Estimates only: a machine-learned model predicted what each named method would give, and no value below is a calculation or measurement. Some random noise has been added.

Turning to a single Ti interstitial where HfNi2Si2 meets Si(100) (remark: an idealized interface), the ML-estimated DFT-r2SCAN dopant segregation energy (best interface site relative to the semiconductor interior, negative if the interface is preferred) amounts to about -2.8 eV.
For reference, the ML-estimated DFT-r2SCAN segregation energy per atom (most stable interface position minus a position inside the semiconductor) for N occupying one Ge site at the boundary between Ge(111) and a film of Ru2Si (Co2Si type) (remark: an idealized interface) is -2.3 eV.
Entry for the Mg-on-Si substitution at the Si(100) face beneath a layer of YH2 (remark: an idealized interface): ML-estimated DFT-r2SCAN interface segregation energy = -1.39 eV.
With the ML-estimated DFT-r2SCAN functional, the segregation energy (final minus initial energy as the dopant leaves the semiconductor interior for the best interface site) for an extra W atom between lattice sites at the interface of Si(110) with an overlayer of BaGe6 (remark: an idealized interface) works out to -0.98 eV.
For Te on the Si sublattice at the Si(110) face beneath a layer of Au2Ga (relaxed from COD 1510410) (remark: an idealized interface), the dopant segregation energy (best interface site relative to the semiconductor interior, negative if the interface is preferred) at the ML-estimated DFT-r2SCAN level of theory is about -1.8 eV.
